# Predictions of a model fitted to DFT for real and hypothetical materials

aluminum(110)–single-layer α-In2Se3 (tetrahedral indium down) interface by ML-r2SCAN+rVV10 with HSE06 band edges (remark: this method failed a lab check) -> electron Schottky barrier 0.15 eV
monolayer PtTe2 on Mg(10-10) by ML-r2SCAN+rVV10 with HSE06 band edges (remark: this method failed a lab check) -> electron Schottky barrier 0.81 eV